Machine-learning estimates, not calculations

Within ML-estimated r2SCAN+rVV10, TiW(100) (Fd3̄m) [bcc (100)] grown on Rb₂HgO₂(001) (I4/mmm) (remark: this method failed a lab check: work of separation) is found to have a separation work of 2.3 J/m^2. Within ML-estimated r2SCAN+rVV10, a CuPd(110)/Ti-terminated Ti₂AlC(0001) stack (remark: this method has passed no lab check, and failed one on pairs that react) is found to have an ideal work of separation (W_sep) of 4.8 J/m^2. Within ML-estimated r2SCAN+rVV10, Ti₃SiC₂(0001) (P6₃/mmc) grown on CaMg₂Sb₂(0001) (P3̄m1) (remark: this method failed a lab check: work of separation) is found to have a separation work of 2.2 J/m^2. Within ML-estimated r2SCAN+rVV10, ScSb(100) (Fm3̄m) grown on GaSb(110) (F4̄3m) (remark: this method failed a lab check: work of separation) is found to have a separation work of 0.7 J/m^2. VIr₃(111) (Pm3̄m) grown on NdCd(100) (Pm3̄m) was studied in ML-estimated r2SCAN+rVV10, where its separation work equals 3.8 J/m^2. PtSn₂(110) (Fm3̄m) grown on V₃Si(100) (Pm3̄n) was studied in ML-estimated r2SCAN+rVV10, where its separation work equals 2.5 J/m^2. TiIr₃(110) (Pm3̄m) grown on MoC(112̄0) (P6̄m2) was studied in ML-estimated r2SCAN+rVV10, where its separation work equals 5.1 J/m^2. Within ML-estimated r2SCAN+rVV10, CdZnTe₂(100) (P4̄m2) [zincblende (110)] grown on Ba₂ZnAs₂(010) (Ibam) is found to have a separation work of 0.5 J/m^2. Within ML-estimated r2SCAN+rVV10, PbCl₂(101) (Pnma) grown on KYS₂(101̄4) (R3̄m) is found to have a separation work of 0.6 J/m^2. WC(112̄0) (P6̄m2) grown on Ti₃AlN(111) (Pm3̄m) was studied in ML-estimated r2SCAN+rVV10, where its separation work equals 6 J/m^2. P6/mmm ScB2(10-11) on Fm-3m NdTe(100) was studied in ML-estimated r2SCAN+rVV10, where its separation work equals 1.7 J/m^2. Within ML-estimated r2SCAN+rVV10, Cr₃C(011) (Pnma) grown on CdF₂(110) (Fm3̄m) (remark: this method failed a lab check: work of separation) is found to have a separation work of 2.2 J/m^2.